Estimated by a model fitted to DFT

estimated r²SCAN+rVV10 gives Fm-3m TiC(100) on top of Pmmn Ag3Sn(100) an ideal work of separation (W_sep) of 1.52 J/m^2.
estimated r²SCAN+rVV10 predicts that P4/mmm FePd(001) on top of Im-3m Nb(100) has an ideal work of separation (W_sep) of 4.68 J/m^2.
estimated r²SCAN+rVV10 predicts that P-3m1 Ti2O(0001) on top of Pm-3n V3Sb(111) has an ideal work of separation (W_sep) of 4.27 J/m^2.
estimated r²SCAN+rVV10 predicts that I41/amd YSi2(101) on top of P63/mmc Tc(0001) has an ideal work of separation (W_sep) of 3.8 J/m^2.
estimated r²SCAN+rVV10 predicts that I4/mcm TiSb2(112) on Fm-3m LaMg3(111) has an ideal work of separation (W_sep) of 2.37 J/m^2.
estimated r²SCAN+rVV10 gives F-43m InSb(110) on top of I4/mmm Bi2O2Se(101) an ideal work of separation (W_sep) of 0.36 J/m^2.
estimated r²SCAN+rVV10 gives Sr(111) on CeO2(110) (fluorite structure) (remark: this method failed a lab check: a work of adhesion's change between two substrates) a separation work of 2.18 J/m^2.
estimated r²SCAN+rVV10 gives P4/mmm BaNb7O9(001) on top of Fd-3m Fe3O4(100) an ideal work of separation (W_sep) of 2.02 J/m^2.
estimated r²SCAN+rVV10 gives Pm-3m LaSn3(100) on top of Fd-3m NdPt2(111) an ideal work of separation (W_sep) of 2.56 J/m^2.
estimated r²SCAN+rVV10 gives P21/c MoO2(100) on top of Im-3m Ta(110) an ideal work of separation (W_sep) of 3.54 J/m^2.
estimated r²SCAN+rVV10 gives Fd-3m Si(100) on top of P63mc BeO(0001)A an ideal work of separation (W_sep) of 2.19 J/m^2.
estimated r²SCAN+rVV10 gives Pm-3m ScF3(100) on Pm-3m SrTiO3(100) an ideal work of separation (W_sep) of 0.64 J/m^2.